Values estimated by a neural network for materials that may not exist (not calculations):

[ML-r²SCAN] Pm2Cu [P4/mmm], (110) surface: WF = 2.96 eV
[ML-r²SCAN+U] manganese magnesium vanadium oxide MnMgVO4 [Imma, No. 74]: heat of formation = -2.55 eV/atom